Surrogate-model predictions

Q: What does surrogate r²SCAN+rVV10 give for a film of hexagonal TaSi2(10-10) on tetragonal Y2BiO2(101)?
A: The work of separation W_sep is 1.64 J/m^2.